At the ML-DFT-r2SCAN level, Co and Ga on each other's sites in orthorhombic La3V9GaCo3 (space group Pmmn, no. 59) (charge: 0) shows a ΔE for site exchange of a nearby atom pair of 0.32 eV.
According to ML-DFT-r2SCAN, U and Rh on each other's sites in U2Rh2In (space group P4/mbm) (charge: 0) has a ΔE for site exchange of a nearby atom pair of 2.31 eV.
At the ML-DFT-r2SCAN level, Sb and Ca on each other's sites in orthorhombic Ca2SbN3 (space group Cmc2_1, no. 36) (charge: 0) shows a ΔE for site exchange of a nearby atom pair of 2.90 eV.
At the ML-DFT-r2SCAN level, Mo and Te on each other's sites in orthorhombic TeMoO6 (space group Amm2, no. 38) (charge: 0) shows a ΔE for site exchange of a nearby atom pair of 0.09 eV.
According to ML-DFT-r2SCAN, Cr and Nb on each other's sites in CrNb4Se8 (space group P63/mmc) (charge: 0) has a ΔE for site exchange of a nearby atom pair of 1.78 eV.
At the ML-DFT-r2SCAN level, Sn and Nd on each other's sites in hexagonal Sn3NdMo2O9 (space group P6_3/mmc, no. 194) (charge: 0) shows a ΔE for site exchange of a nearby atom pair of 1.28 eV.
At the ML-DFT-r2SCAN level, Pb and Ac on each other's sites in AcPtPb (space group P-6m2) (charge: 0) shows a ΔE for site exchange of a nearby atom pair of 2.55 eV.
According to ML-DFT-r2SCAN, Fe and Pt on each other's sites in monoclinic Fe3Pt7 (space group C2/m, no. 12) (charge: 0) has a ΔE for site exchange of a nearby atom pair of 0.25 eV.
At the ML-DFT-r2SCAN level, As and Ag on each other's sites in hexagonal Ag6AsPt3Se8 (space group P-6m2, no. 187) (charge: 0) shows a ΔE for site exchange of a nearby atom pair of 0.74 eV.
At the ML-DFT-r2SCAN level, Ga and Mg on each other's sites in orthorhombic MgGa (space group Pmma, no. 51) (charge: 0) shows a ΔE for site exchange of a nearby atom pair of 0.67 eV.
According to ML-DFT-r2SCAN, Sn and Ca on each other's sites in tetragonal Ca2SnO4 (space group P4_2/ncm, no. 138) (charge: 0) has a ΔE for site exchange of a nearby atom pair of 2.50 eV.
At the ML-DFT-r2SCAN level, Ir and In on each other's sites in orthorhombic Y2Ir3In5 (space group Ibam, no. 72) (charge: 0) shows a ΔE for site exchange of a nearby atom pair of 1.34 eV.
According to ML-DFT-r2SCAN, Ni and Hf on each other's sites in trigonal HfNi2Rh2 (space group P-3m1, no. 164) (charge: 0) has a ΔE for site exchange of a nearby atom pair of 1.51 eV.
At the ML-DFT-r2SCAN level, Pd and Zr on each other's sites in tetragonal Zr2Pd (space group I4/mmm, no. 139) (charge: 0) shows a ΔE for site exchange of a nearby atom pair of 2.00 eV.
According to ML-DFT-r2SCAN, V and Th on each other's sites in orthorhombic Th3VN6 (space group Cmc2_1, no. 36) (charge: 0) has a ΔE for site exchange of a nearby atom pair of 3.61 eV.
According to ML-DFT-r2SCAN, Fe and Mn on each other's sites in hexagonal MnFe3 (space group P6_3/mmc, no. 194) (charge: 0) has a ΔE for site exchange of a nearby atom pair of -0.10 eV.
According to ML-DFT-r2SCAN, Co and Ni on each other's sites in tetragonal Y2CoNiC (space group P4/mmm, no. 123) (charge: 0) has a ΔE for site exchange of a nearby atom pair of 0.65 eV.
According to ML-DFT-r2SCAN, Ac and Ru on each other's sites in monoclinic Ac2RuO6 (space group P2_1/c, no. 14) (charge: 0) has a ΔE for site exchange of a nearby atom pair of 3.47 eV.
According to ML-DFT-r2SCAN, Ir and Mg on each other's sites in MgIr6Se4 (space group P-6m2) (charge: 0) has a ΔE for site exchange of a nearby atom pair of 2.18 eV.
At the ML-DFT-r2SCAN level, Pd and Se on each other's sites in Pd3Se (space group Pm-3m) (charge: 0) shows a ΔE for site exchange of a nearby atom pair of 1.58 eV.
At the ML-r²SCAN+rVV10 level, Cd and Ga on each other's sites in monoclinic Cd2Ga2Se5 (space group P2_1, no. 4) (charge: 0) shows a ΔE for site exchange of a nearby atom pair of 0.75 eV.
According to ML-r²SCAN+rVV10, Mg and Te on each other's sites in zincblende MgTe (charge: 0) has a ΔE for site exchange of a nearby atom pair of 7.58 eV.
At the ML-DFT-r2SCAN level, Ge and Bi on each other's sites in monoclinic BiCrGeO5 (space group C2/c, no. 15) (charge: 0) shows a ΔE for site exchange of a nearby atom pair of 3.25 eV.
According to ML-DFT-r2SCAN, Ag and Ge on each other's sites in monoclinic AgGeF3 (space group C2/m, no. 12) (charge: 0) has a ΔE for site exchange of a nearby atom pair of 1.02 eV.
According to ML-DFT-r2SCAN, Ni and Sn on each other's sites in SrLa2Ni6Sn2Pt (space group P2/c) (charge: 0) has a ΔE for site exchange of a nearby atom pair of 1.26 eV.
According to ML-DFT-r2SCAN, Ni and Pt on each other's sites in monoclinic NiPtSi2 (space group P2_1/m, no. 11) (charge: 0) has a ΔE for site exchange of a nearby atom pair of 0.12 eV.
At the ML-DFT-r2SCAN level, P and Ta on each other's sites in Rb4Ta3PO12 (space group R3) (charge: 0) shows a ΔE for site exchange of a nearby atom pair of 1.92 eV.
At the ML-DFT-r2SCAN level, Ca and Ga on each other's sites in monoclinic Ca11Ga15Bi14Sb (space group P2/m, no. 10) (charge: 0) shows a ΔE for site exchange of a nearby atom pair of 1.42 eV.
At the ML-DFT-r2SCAN level, Y and Si on each other's sites in monoclinic Y2NiSiO6 (space group C2/c, no. 15) (charge: 0) shows a ΔE for site exchange of a nearby atom pair of 3.84 eV.
According to ML-r²SCAN+rVV10, Y and Zn on each other's sites in tetragonal LiY4Zn4Ag3Te12 (space group I-4m2, no. 119) (charge: 0) has a ΔE for site exchange of a nearby atom pair of 1.67 eV.
At the ML-DFT-r2SCAN level, O and Li on each other's sites in orthorhombic Li2Mn9Ni9Te10O10 (space group Pmmn, no. 59) (charge: 0) shows a ΔE for site exchange of a nearby atom pair of 3.18 eV.
At the ML-r²SCAN+U level, Ga and Mn on each other's sites in Sr2Mn5GaP10O35 (space group R-3m) (charge: 0) shows a ΔE for site exchange of a nearby atom pair of 0.71 eV.